Estimates, from a fitted model

ML-estimated Debye temperature [K]
copper germanide CuGe: 330
barium antimonide BaSb (Fm-3m): 175
YGa<sub>3</sub>SiNi: 359
calcium gallium arsenide CaGa<sub>2</sub>As<sub>2</sub>: 312
Li2Co2SeCl5: 226
Cs<sub>2</sub>Sc<sub>2</sub>NiP<sub>4</sub>O<sub>15</sub>: 456
CoClS: 271
iron aluminum nitride Fe<sub>3</sub>AlN: 583
Co<sub>2</sub>Zn intermetallic: 389
samarium hafnium sulfide Sm<sub>2</sub>Hf<sub>2</sub>S<sub>7</sub>: 287
samarium gold arsenide SmAuAs: 235
CoGa<sub>2</sub> intermetallic: 411
Al<sub>3</sub>K intermetallic: 356
gold palladium telluride Au<sub>0.07</sub>Pd<sub>0.93</sub>Te<sub>2</sub>: 206
VNi<sub>2</sub>Tl<sub>0.3</sub>Sn<sub>0.7</sub> intermetallic (Fm-3m): 253
ScAl<sub>5</sub>Pt intermetallic: 459
gadolinium rhodium silicide GdRhSi<sub>3</sub>: 365
ytterbium platinum boride Yb<sub>2</sub>Pt<sub>3</sub>B: 212
La(GaPt)<sub>2</sub> intermetallic (Cmme): 185
niobium gallium oxide Nb<sub>4</sub>Ga<sub>3</sub>O<sub>16</sub>: 509
Ni0.2GeNbPt0.8: 291
sodium dysprosium ruthenium oxide Na<sub>2</sub>Dy<sub>2</sub>Ru<sub>3</sub>O<sub>10</sub>: 434
gallium molybdenum sulfide Ga<sub>20.1</sub>Mo<sub>4</sub>S<sub>0.9</sub>: 281
Tm2Si4C3N8: 528
rubidium gallium telluride RbGa<sub>2</sub>Te<sub>3</sub>: 150
cesium cobalt iodide CsCoI<sub>3</sub>: 108
iridium nickel rhodium selenide Ir<sub>0.5336</sub>Ni<sub>0.0464</sub>Rh<sub>0.36</sub>Se<sub>2</sub>: 236
neodymium samarium molybdenum boride Nd<sub>2.25</sub>Sm<sub>0.75</sub>MoB<sub>7</sub>: 560
cerium tantalum rhenium phosphide CeTaRe<sub>6</sub>P<sub>11</sub>: 448
TaTiPd intermetallic: 288
barium terbium germanide BaTbGe: 206
nickel manganese silicide Ni<sub>2</sub>MnSi: 351